Calculated results with some random noise added

When a Ga-on-Si substitution neighboring an Al-on-Si substitution in alpha-quartz silicon(IV) oxide [No. 154] is calculated with approximate HSE06 hybrid DFT (remark: the host may rearrange around Al_Si–Ga_Si(+1)), the association energy (p-type limit, E$_{F}$ = E$_{v}$, energy cost of separating the pair) is 0.55 eV. We ran approximate HSE06 hybrid DFT on interstitial H neighboring a W-on-Hf substitution in monoclinic hafnium(IV) oxide [No. 14] and found that its association energy ($\mathrm{W_{Hf}}$[2+] + $\mathrm{H_{i}}$[1+] -> ($\mathrm{W_{Hf}}$-$\mathrm{H_{i}}$)[3+], energy cost of separating the pair) is -0.45 eV.